These calculated values have been blurred a little, so none is exact.

The approximate r²SCAN functional places the unrelaxed work of separation for a crystalline WN/a-ZrO2 stack, with 4.5 O/nm² at the interface (remark: a learned potential made the glass) at 4.28 J/m².
This section concerns the a-Ti0.50(Si,Ge)0.50/Si0.5Ge0.5 interface (wide sample 3) with S in a cavity of the amorphous film (site 1, surrounded by 1 Ti, 3 Ge and 3 Si atoms), whose shift of the electron barrier in approximate HSE06 + SOC is -0.1 eV.
If you need the transition level below conduction band (0/-1) for an Al atom occupying a Hf lattice site paired with a Sn atom occupying a Hf lattice site in monoclinic hafnium dioxide (No. 14), approximate HSE06 gives 4.1 eV.
The table lists the approximate r²SCAN+rVV10 work of separation for proustite Ag3AsS3(11-20) on a trigonal CaCd2P2(10-11) substrate as 1.62 J/m².
At the approximate r²SCAN level, the transition level above valence band (-2/-3) for a Ti atom occupying a Hf lattice site paired with an O vacancy defect in zircon-type hafnium orthosilicate (remark: some electrons of Ti_Hf–v_O(-3) may be the host's own) is 5.9 eV.
Density functional theory with approximate HSE06 + SOC puts the hole barrier from the first layer into the second for InAs0.375P0.625/In0.875Al0.125As on GaSb(110) at -0.2 eV.
The approximate r²SCAN result for the lowest energy found relative to the nearest pair (charge +3, 3.61 Å apart) of a C-on-Si antisite defect paired with a Cl atom occupying a C lattice site in 4H-carborundum (remark: C_Si–Cl_C can rearrange into a lower defect) is about 1.46 eV.
The approximate HSE06 result for the migration barrier (within the (0 0 1) plane) of Ga migration by the vacancy mechanism in SiC (P63mc, 4H, on Si's site, paired with a vacancy of Si, charge -2, unpaired electrons: 3) (remark: The lowest form has the vacancy as far from the guest as the definition allows, so they may repel, and be kept together only by the definition; At the lowest form or the saddle a carrier is only weakly bound, and spreads over much of the supercell; If the spin changes on the way, to 1 unpaired electrons, the barrier in r2SCAN could be as low as 3.64 eV; If the spin changes on the way, to 1 unpaired electrons, the barrier in HSE06 could be as low as 3.52 eV) is about 3.8 eV.
Going by approximate r²SCAN+rVV10 with HSE06 band edges, the electron barrier from the lower sheet into the upper for 1L-Mo0.5W0.5Se2/1L-WTeS should be -0.11 eV.
